rhombohedral SiAs₂Se₄ [#166], Si vacancy (V_Si) diffusion, ion charge: 2, path: the easiest by ML-r2SCAN+rVV10 on a learned potential's paths → diffusion barrier 1.4 eV